In place of calculations or measurements, all entries below give a machine-learned model's estimate of what the named method would yield. Some random noise has been added.

For a substitutional sulfur impurity complexed with a substitutional vanadium impurity in diamond cubic Si, the binding energy (energy cost of separating the pair) for neutral defects expected from ML-estimated HSE06 hybrid DFT is 1.93 eV.
Going by ML-estimated HSE06 hybrid DFT, the binding energy (positive if they attract) (between neutral defects) for the lithium-nickel pair (Li$_{\mathrm{Si}}$–Ni$_{\mathrm{i}}$) in zinc-blende Si$_{0.5}$Ge$_{0.5}$ (F$\bar{4}$3m, alloy in an ordered configuration) should be 1.95 eV.
In the ML-estimated r2SCAN meta-GGA description of a single silver interstitial located at the Si(001)/Nb3Ge boundary (remark: an idealized interface), the interface segregation energy (referenced to the dopant inside the semiconductor, negative if the best interface site attracts it) is -2.1 eV.
The entry for the complex formed by Sb substituting for C and Te substituting for C (Sb_C–Te_C) in 3C-carborundum (No. 216) records the ML-estimated HSE06 hybrid DFT binding energy (neutral defects, positive = bound) as about 0.33 eV.
What does ML-estimated HSE06 hybrid DFT give for the E_bind for neutral pair from neutral constituents (positive means attraction) of a hafnium–chlorine defect pair (Hf_Si–Cl_Si) in diamond cubic silicon (Fd-3m)? 2.5 eV.
Within the ML-estimated HSE06 hybrid DFT approximation, the binding energy E_b (energy cost of separating the pair) for neutral defects for As on O's site next to interstitial N in hexagonal La2O3 (P-3m1) takes the value about 1.0 eV.
Within ML-estimated HSE06 hybrid DFT, the complex binding energy for neutral pair from neutral constituents (positive if bound) for the aluminum-oxygen pair (Al_Ti–Oᵢ) in anatase TiO₂ (No. 141) comes to 0.0 eV.
ML-estimated HSE06 hybrid DFT predicts the binding energy (neutral defects, > 0 is attractive) for the Br-Sb pair (Br_{Se}–Sb_{W}) in 2H-tungsten diselenide to be 1.61 eV.
The ML-estimated r2SCAN meta-GGA prediction for the work of separation (relaxed separated slabs minus the joined interface, per unit area, with the impurity on its preferred side) of Au(111)/AlF3(11-20) (rhombohedral trifluoride structure) with sulfur impurities at 1.1e15 cm⁻² between film and substrate (remark: not checked against measurements) is about 0.00 J/m².
For the segregation energy per atom (most stable interface position minus a position inside the semiconductor) for VP4 (relaxed from COD 1536132) on SiGe(001) with magnesium occupying one Si site at the interface (remark: an idealized interface), the ML-estimated r2SCAN meta-GGA value is -1.7 eV.
Next is S on Ge's site next to W on Si's site in zinc-blende SiGe (F-43m, an ordered alloy), where ML-estimated HSE06 hybrid DFT puts the binding energy (positive if they attract) (between neutral defects) at 1.93 eV.
Within the ML-estimated r2SCAN meta-GGA approximation, the segregation energy (energy change on moving the dopant from inside the semiconductor to its most stable interface site) for a single nickel interstitial at the interface of Si(001) with an overlayer of Hf3Ge2 (remark: an idealized interface) takes the value about -1.2 eV.
For phosphorus at a site normally held by Si at the buried interface of W-covered Si(111) (remark: an idealized interface), we find the ML-estimated r2SCAN meta-GGA minimum segregation energy (interface minus semiconductor interior, at the most favourable site) to be -1.4 eV.
We consider the tungsten interstitial at the Si(001) face beneath a layer of ZrGe (remark: an idealized interface), for which the ML-estimated r2SCAN meta-GGA dopant segregation energy (best interface site relative to the semiconductor interior, negative if the interface is preferred) is -2.9 eV.
With exchange and correlation described by ML-estimated r2SCAN meta-GGA, the bulk-to-interface transfer energy (dopant energy at the best interface site minus that in the semiconductor) for sodium at an interstitial site at the boundary between Ge(001) and a film of ScSb (remark: an idealized interface) is about -1.2 eV.
With ML-estimated r2SCAN meta-GGA, the segregation energy (energy change on moving the dopant from inside the semiconductor to its most stable interface site) for bismuth occupying one Ge site at the Ge(110) face beneath a layer of Hf (remark: an idealized interface) is -1.2 eV.
[ML-estimated r2SCAN meta-GGA] The interface segregation energy (referenced to the dopant inside the semiconductor, negative if the best interface site attracts it) for the YSb/Si(111) interface with the gallium-on-Si substitution (remark: an idealized interface) is -0.8 eV.
Within the ML-estimated HSE06 hybrid DFT approximation, the binding energy of the complex for neutral pair from neutral constituents (energy cost of separating the pair) for the (Ptᵢ + Sᵢ) complex in InP (indium monophosphide) takes the value 0.8 eV.
